# Predictions of a model fitted to DFT for real and hypothetical materials

Calculations on AgInSi2S6 (Fdd2, No. 43) with ML-r2SCAN yield an electron mass (along c) of 0.52 m_e. With ML-r²SCAN+rVV10, we obtain for K2ZrTeS2 (Cmcm, No. 63) an electron mass (along c) of 0.31 m_e. With ML-r²SCAN+rVV10, we obtain for RbH2SBr (Pmma, No. 51) an electron mass (along c) of 0.43 m_e. Calculations on magnesium silver platinum fluoride (MgAg2PtF8) (Pmmm, No. 47) with ML-r2SCAN yield an electron mass (along c) of 2.51 m_e. With ML-r2SCAN, we obtain for barium tin oxide (BaSn3O4) (P-62c, No. 190) an electron mass (along c) of 0.49 m_e. With ML-r2SCAN, we obtain for palladium uranium oxide (PdUO4) (Pbcm, No. 57) an electron mass (along c) of 5.7 m_e. With ML-r2SCAN, we obtain for Si3Ge4Se2O18 (I4/mmm) an electron mass (along c) of 4.1 m_e. Calculations on francium samarium oxide (FrSmO2) (P63/mmc, No. 194) with ML-r2SCAN yield an electron mass (along c) of 0.59 m_e. With ML-r2SCAN, we obtain for LiBiCl4 (P21/c) an electron mass (along c) of 1.06 m_e. Calculations on Mg8SiSn3Se16 (I-42m, No. 121) with ML-r²SCAN+rVV10 yield an electron mass (along c) of 0.33 m_e. With ML-r²SCAN+rVV10, we obtain for Cs3Ac3Te4Se2 (P21, No. 4) an electron mass (along c) of 0.67 m_e. Calculations on TlCuRhNF9 (P1, No. 1) with ML-r2SCAN yield an electron mass (along c) of 13.9 m_e.